Approximate values from a learned model for known or invented materials (not simulated directly)

crystal, symmetry, theory, formation energy with spin-orbit coupling [eV/atom]
Sr6Mo5Sb, Immm, ML-r2SCAN, 0.04
Y4PtTl, F-43m, ML-r2SCAN, -0.70
Ba2AuAs3, Fmmm, ML-r2SCAN+rVV10, -0.96
BaAuAl, P-6m2, ML-r2SCAN, -0.61